Approximate values: calculated results with some random noise added.

Q: What is the approximate r2SCAN+rVV10 work of separation for a K (110)/ThH2-type Pt2Si (112) stack? A: 1.5 J/m².
For F-43m ScNiSb (100)/P4/nmm SnO (001), the work of separation at the approximate r2SCAN+rVV10 level of theory is 0.97 J/m².
For the work of separation of P63/mmc Ti3SiC2(0001) on P-4m2 AlGaAs2(112) [zincblende (110)] (remark: this method failed a lab check: work of separation), approximate r2SCAN+rVV10 yields about 2.9 J/m².
The value we adopt for the approximate r2SCAN+rVV10 work of separation of P-6m2 NbN (10-10)/F-43m InSb (100) (remark: this method failed a lab check: work of separation) is about 0.74 J/m².
Within the approximate r2SCAN+rVV10 approximation, the work of separation for Imma Zn2SnO4 (101) [spinel (111)]/I4_1/amd YVO4 (110) takes the value about 0.71 J/m².
Estimated work of separation for Pm-3m PdCu3 (100)/P2_1/c TaON (100) (remark: this method failed a lab check: work of separation) (approximate r2SCAN+rVV10): 1.37 J/m².
The work of separation for Pm-3m TmTl(100) on Fd-3m MgAl2O4(100) (remark: this method failed a lab check: work of separation), according to approximate r2SCAN+rVV10, is about 4.2 J/m².
In this work, the work of separation for F-43m ScPdSb (110)/Pnma La2TiO5 (001) at the approximate r2SCAN+rVV10 level is 1.74 J/m².
Note on Pnma YF3(010) on I-42d ZnSnSb2(110): work of separation with approximate r2SCAN+rVV10 is 0.5 J/m².
Result for Fm-3m ZrC (100)/P-4m2 AlInP2 (100) [zincblende (110)] (remark: this method failed a lab check: work of separation), approximate r2SCAN+rVV10 level, work of separation: about 1.83 J/m².
With approximate r2SCAN+rVV10, the work of separation for Fm-3m Rb2O (100)/F-43m GaSb (110) is 0.6 J/m².
For Ag(111) on Ga2O3(010) (β-gallia structure) (remark: this method failed a lab check: a work of adhesion's change between two substrates), we find the approximate r2SCAN+rVV10 work of separation to be about 1.45 J/m².
We report the approximate r2SCAN+rVV10 work of separation for Pm-3n V3Si (100)/I4/mmm MoSi2 (001) as 4.7 J/m².
With approximate r2SCAN+rVV10, the work of separation for Pm-3m PrHg (110)/F-43m CdSe (110) (remark: this method failed a lab check: work of separation) is 1.33 J/m².
Here the work of separation for Cmcm ScGe2 (010)/Fm-3m Co2MnSi (110) is given by approximate r2SCAN+rVV10 as 3.17 J/m².
The approximate r2SCAN+rVV10 prediction for the work of separation of an Ag (111)/zabuyelite-type Li2CO3 (001) stack (remark: this method failed a lab check: a work of adhesion's change between two substrates) is about 0.6 J/m².
The approximate r2SCAN+rVV10 data give the work of separation for Fm-3m TaN (100)/Pm-3m SrTiO3 (100) (remark: this method failed a lab check: work of separation) as about 2.2 J/m².
For I-4 ZnGa2Se4 (001)/Fm-3m YN (100), the approximate r2SCAN+rVV10 work of separation is 1.46 J/m².
